Surrogate-model predictions

{"formula": "m-hafnium oxide", "case": "N_{i}-As_{Hf}", "xc": "estimated HSE06", "remark": "shallow levels aren't counted", "(4+/3+) defect level below the bottom of the conduction band [eV]": 4.61}
{"formula": "zircon-type hafnium silicate", "case": "N_{O}-Mo_{Hf}", "xc": "surrogate HSE06", "remark": "shallow levels aren't counted", "(+/0) defect level above the top of the valence band [eV]": 3.11}
{"formula": "GeO2", "sg": "P42/mnm", "case": "Fe migration by the interstitial mechanism, rutile, charge +1", "xc": "estimated r2SCAN", "migration barrier [eV]": 0.33}
{"formula": "alpha-quartz silica", "sg": "P3_221", "case": "N_{i}-v_{Si}", "xc": "ML-estimated HSE06", "pairing energy ((v_{Si}–N_{i})^- from v_{Si}^0 + N_{i}^-, isolated defects minus complex) [eV]": 4.91}